In place of calculations or measurements, all entries below give a machine-learned model's estimate of what the named method would yield. Some random noise has been added.

The ML-r2SCAN result for the dopant segregation energy (positive if the dopant prefers the semiconductor interior to every interface site) of substitutional Sb on the Si site at the buried interface of Mo-covered SiGe(110) (remark: an idealized interface) is -1.2 eV.
For the neutral-pair binding energy for the Sr_Si substitutional defect and a single F atom replacing Ge side by side in SiGe (F-43m), the ML-HSE06 value is 4.10 eV.
Using ML-r2SCAN, we find that the segregation energy (negative when the best interface site is more stable than a site inside the semiconductor) for an interstitial Pd atom at the interface between amorphous Mg0.8Al0.2O1.1 and Si(001) (remark: an idealized interface; a learned potential made the glass) is about 0.1 eV.
We consider a layer of Rh(111) on a substrate of Hf-ended SrHfO3(101) (orthorhombic perovskite structure) with a sheet density of 3.8e14 B atoms per cm² sandwiched between them (remark: not checked against measurements), for which the ML-r2SCAN relaxed adhesion energy (work per area to split the interface, minimized over which surface keeps the impurity) is about 1.8 J/m².
Using ML-r2SCAN, we find that the segregation energy (dopant energy at the best interface site minus that inside the semiconductor) for N at a site normally held by Ge at the amorphous PrYO3/Ge(001) interface (remark: an idealized interface; a learned potential made the glass) is -1.87 eV.
Method: ML-HSE06; property: association energy (energy released on pairing, with all species neutral); structure: the nearest-neighbour pair of the Mn_i defect and the Pt_Ti substitutional defect in rutile TiO2; value: 2.35 eV.
For an interstitial Li atom bound to a vacant site bordered by two N in substitutional positions in germanium, ML-HSE06 gives the interstitial binding energy (relative to the existing neutral cluster and a distant neutral interstitial, positive if bound) as 2.25 eV.
With the ML-HSE06 functional, the total complex binding energy (summed formation energies of the neutral constituents minus that of the neutral cluster) for a complex of one vacancy and three C and one Sn on adjoining lattice sites in Ge (Fd-3m) works out to 0.6 eV.
Note that the ML-r2SCAN work of separation after relaxation for the Y(0001)/rock salt-type MgO(001) boundary decorated with Cl at an areal density of 11.9 nm^-2 (remark: not checked against measurements) is 0.2 J/m².
With ML-HSE06, the binding energy (cost of moving the two defects far apart, all species neutral) for the Ni interstitial and an interstitial O atom in adjacent positions in the GaP lattice is 1.4 eV.
Checked the ML-HSE06 vacancy-dopant cluster binding energy (amount by which the neutral cluster lies below all its isolated neutral parts) for a single Se2InV defect in Ge (Fd-3m) and got 5.4 eV.
ML-HSE06 defect-pair binding energy for Ag occupying one Si site and the As-on-Si substitution side by side in SiC (F-43m) (remark: all defects neutral): about 1.6 eV.
Based on ML-HSE06, the binding energy (neutral pair relative to its separate neutral parts, positive if bound) for a complex of O at a site normally held by S and O occupying one S site at nearest-neighbour separation in zinc-blende ZnS is estimated at 0.2 eV.
